# Surrogate-model predictions for known or invented materials

* (011) Ag4Cu2Li3P3S12 surface (Pm), from the bulk band edges: ML-hybrid DFT (HSE06) ionization potential 5.74 eV
* (110) AlCuGeS4 surface (I-4), from the bulk band edges: ML-DFT (r2SCAN) ionization potential 6.20 eV
* (010) F4MgRa surface (Cmc21), from the bulk band edges: ML-hybrid DFT (HSE06) ionization potential 9.69 eV
* CaBAsS4 (Pnma), (101) surface, from the bulk band edges: ML-r²SCAN+rVV10 ionization potential 6.34 eV
* (011) AsCs3O4 surface (Pnma), from the bulk band edges: ML-DFT (r2SCAN) ionization potential 4.37 eV
* Nb2In3GaCu2S8 (Fddd), (001) surface, from the bulk band edges: ML-r²SCAN+rVV10 ionization potential 4.91 eV
* PdSO4 (C2/c), (001) surface, from the bulk band edges: ML-DFT (r2SCAN) ionization potential 7.31 eV
* (20-3) BaNb2O6 surface (C2/m), from the bulk band edges: ML-r²SCAN+U ionization potential 7.35 eV